V3B4(001) contact to ThOTe(001) / ML-r²SCAN+rVV10 with HSE06 band edges (remark: this method failed a lab check) / n-type barrier height: -0.3 eV
Pd9Pb (P4/mmm), (102) surface / ML-r2SCAN meta-GGA / surface energy σ: 1.4 J/m²
monoclinic Ti8In6Ge4O33 (C2/c), antisite indium on the titanium sublattice (In_Ti) / ML-HSE06 hybrid DFT (remark: further charges may be stable) / (0/+1) charge transition level above the VBM: 0.4 eV
V4NbIr (C2/m) / ML-r2SCAN meta-GGA / compression modulus: 231 GPa